Surrogate-model predictions

a film of Nb (110) (Im-3m) on Ni2Si (101) (Pnma) was studied in ML-predicted r²SCAN+rVV10, where its work of separation equals 4.54 J/m².
a film of Ti2GaN (0001) (P6_3/mmc) on Bi (01-12) (R-3m) was studied in ML-predicted r²SCAN+rVV10, where its work of separation equals 3.06 J/m².
Within ML-predicted r²SCAN+rVV10, Pa-3 PtAs2(110) on R-3m CsICl2(01-12) is found to have a work of separation of 0.76 J/m².
a film of SrH2 (001) (Pnma) on Cu2CdSiSe4 (010) (Pmn2_1) was studied in ML-predicted r²SCAN+rVV10, where its work of separation equals 0.97 J/m².
Within ML-predicted r²SCAN+rVV10, Fm-3m Al(110) on Fddd TiSi2(111) is found to have a work of separation of 2.03 J/m².
a film of Ta4AlC3 (0001) (P6_3/mmc) on TiRu (110) (Pm-3m) was studied in ML-predicted r²SCAN+rVV10, where its work of separation equals 5.16 J/m².
a film of TiSi2 (111) (Fddd) on ZnCl2 (100) (Pna2_1) was studied in ML-predicted r²SCAN+rVV10 (remark: this method failed a lab check: work of separation), where its work of separation equals 0.61 J/m².
Within ML-predicted r²SCAN+rVV10, a film of Sn (110) (I4_1/amd) on ZrSe3 (001) (P2_1/m) (remark: this method failed a lab check: work of separation) is found to have a work of separation of 0.49 J/m².